Estimates, from a fitted model

Columns: ML-estimated bandgap [eV]; ML-estimated average atomic volume [Å³/atom]; ML-estimated static dielectric constant; ML-estimated total thermal conductivity [W/(m K)]; ML-estimated melting point [K]
Ga5Ge(SnO3)4, 2.98, 15.38, 16, 2.43, 1229
Sn0.9Ge0.1O2, 3.84, 11.57, 13, 37.0, 1900
RbCuPS3, 2.56, 24.0, 7.6, 0.88, 875
LaAsS, 0.86, 23.6, 20, 2.07, 1896
BaCu2Sn0.8Ge0.2Se4, 1.60, 26.1, 12, 0.73, 1120
KHoSe2, 3.17, 28.5, 11, 2.80, 1743
K0.16Li1.84CdSnS4, 2.86, 23.1, 7.9, 2.75, 1148
Ca0.5Mg0.07Fe2Co0.03Cu0.4O4, 1.79, 11.23, 16, 4.44, 1648
Si6B2O, 1.17, 14.23, 13, 22.7, 1615
Fe0.47Sb2Ru0.53 (Pnnm), 0.10, 20.9, 36, 5.2, 1210
CuAs0.9Cd0.1Se2, 1.20, 22.1, 23, 1.40, 794
Li2H5SC6ClO5, 3.92, 11.30, 4.5, 1.88, 520
InCoO3, 1.48, 10.30, 16, 8.6, 1810
MgGa2SiSe6, 2.85, 24.6, 10, 1.11, 1170
SmVTe3, 0.07, 27.1, 21, 0.92, 1472
NdTlTeS, 1.43, 30.9, 23, 0.97, 1438